Surrogate-model predictions

crystal, theory, interface separation energy [J m-2]
cubic Al(110) with a cubic Y2C3(110) overlayer, ML-r²SCAN+rVV10, 2.09
cubic Na(110) with an orthorhombic IrGe(001) overlayer, ML-r²SCAN+rVV10, 1.57
cubic BaMoO3(100) with a hexagonal Tc(0001) overlayer, ML-r²SCAN+rVV10, 2.83
I4/mmm K2MgH4(001) on P4/nmm LaCuOS(001), ML-r²SCAN+rVV10, 1.5